README: all listed values are machine-learned estimates of what the stated method would give and should not be cited as calculations or measurements. Some random noise has been added.

The short answer is that the ML-predicted HSE06 complex binding energy (sum of the two neutral formation energies minus that of the neutral pair) for an interstitial Ag atom next to Sb on the Si sublattice in 4H-SiC is about 0.2 eV.
ML-predicted r2SCAN | interstitial H located at the Ge(110)/NiSi2 (fluorite type) boundary (remark: an idealized interface) | segregation energy (best interface site versus semiconductor bulk, negative values favour pile-up) | -1.1 eV
Based on ML-predicted r2SCAN+rVV10, the work of adhesion (energy per area to part the interface into relaxed surfaces, leaving the impurity where the energy is lower) for Ru(0001) in contact with Nb2O5(111) (B-type pentoxide structure) across an interface containing Zr at a coverage of 1/2 ML (remark: this method failed a lab check: a work of adhesion's change between two substrates) is estimated at 3.6 J/m2.
Checked the ML-predicted r2SCAN dopant segregation energy (best interface site relative to the semiconductor interior, negative if the interface is preferred) for a single Hf interstitial at the interface of Si(001) with an overlayer of amorphous Zn0.7Zr0.3O1.3 (remark: an idealized interface; a learned potential made the glass) and got -2.2 eV.
